Neural-network predictions for known or invented materials (not simulated directly).

We ran ML-r²SCAN+rVV10 with HSE06 band edges on a phosphorus vacancy defect (Vac<sub>P</sub>) in Ga<sub>4</sub>SbP<sub>3</sub> (#215) (optimal growth conditions for forming the defect) (remark: further charges may be stable) and found that its energy of defect formation with the Fermi level at the gap centre is 2.29 eV.

We ran ML-r²SCAN on Ra<sub>2</sub>InPaTe<sub>6</sub> (#225) and found that its predicted band gap is 0.42 eV.

We ran an ML model of a dielectric-dependent hybrid with spin–orbit coupling on Ba0.5Sr0.5TiO3/SrSnO3 on LaScO3(001) (remark: this method failed a lab check) and found that its E<sub>c</sub>(SrSnO<sub>3</sub>) - E<sub>c</sub>(Ba<sub>0.5</sub>Sr<sub>0.5</sub>TiO<sub>3</sub>) is 0.11 eV.

When Fe on Ca's site in Ca4GeP4 (P42/nmc) (in the growth that favours it most) is calculated with ML-r²SCAN with HSE06 band edges (remark: further charges may be stable), the energy of defect formation with the Fermi level at the gap centre is 1.90 eV.